Machine-learned estimates follow: all values approximate what the named method would give, and none is a calculation or measurement. Some random noise has been added.

Entry for an extra Ti atom between lattice sites at the buried interface of Mo-covered Si(111) (remark: an idealized interface): ML-predicted r2SCAN segregation energy per atom (most stable interface position minus a position inside the semiconductor) = -2.1 eV.
Density functional theory with ML-predicted r2SCAN puts the segregation energy per dopant atom for a single W interstitial at the interface between YSe (relaxed from COD 1538958) and Si(001) (remark: an idealized interface) at about -1.0 eV.
Estimated solute segregation energy (energy with the dopant at its preferred interface site less that with it in the semiconductor) for one Ru atom in an interstitial position sitting between the IrGe film and the Ge(110) surface (remark: an idealized interface) (ML-predicted r2SCAN): about -2.4 eV.
Next is the interface between Mo(110) and SrO-ended SrTiO3(001) (cubic perovskite structure) containing Mn at 1/3 monolayer coverage (remark: not checked against measurements), where ML-predicted r2SCAN puts the film-substrate work of separation (including relaxation, with the impurity remaining on the surface where it is more stable) at about 1.8 J/m².
The ML-predicted r2SCAN+rVV10 impurity-modified work of separation for the Zn(0001)/β-NaFeO2-type LiGaO2(100) interface with 1.2e15 B atoms per square centimetre (remark: this method failed a lab check: a work of adhesion's change between two substrates) is 1.41 J/m2.
